Within ML-r2SCANh, V₂CdO₅ (space group P-1) is found to have a maximum local magnetic moment of 0.8 μ_B.

Within ML-r²SCAN, PtTaGd₂NdO₉ (space group I4/mmm) is found to have an E-modulus of 214 GPa.

As₃Ag₂Bi₄ (space group C2/m) was studied in ML-r2SCAN+rVV10, where its hyperbolic bandwidth equals 0.00 eV.

Within ML-r²SCAN, HfSm₂S₅ (space group P4/nbm) (for T = 300 K) is found to have a phononic thermal diffusivity of 1.6 mm²/s.

Hf₂BN (space group R3m) was studied in ML-r²SCAN, where its R(650 nm) equals 48 %.

Within ML-r²SCAN, GaLa₃Te₆ (space group Cmc2₁) is found to have an energy-harvesting figure of merit FOM_max of 0.2 GPa.

Within ML-r2SCAN+rVV10, Tb4SiBr6 (space group Pbam) is found to have a product of resistivity and electron mean free path along the least favourable axis of 315 ×10⁻¹⁶ Ω m².

Bi₂TeSeS (space group P-42₁m) was studied in ML-r2SCAN+rVV10, where its lattice vibrational free energy at 100 K equals 10 meV/atom.

RbIrS₂O₈ (space group P2₁) was studied in ML-r2SCAN+U, where its energy separation to the next valence band of the same spin equals 0.03 eV.

Within ML-r²SCAN, GeSiSe4 (space group I-4) is found to have an energy-harvesting figure of merit FOM_max of 0.1 GPa.

PuMn6Zn2Ag4 (space group P4/mbm) was studied in ML-r²SCAN, where its single-crystal elastic constant C12 equals 55 GPa.

Pd₄IrZr (space group P4/mmm) was studied in ML-r²SCAN, where its spin-orbit-corrected cohesive energy E_coh equals 5.2 eV/atom.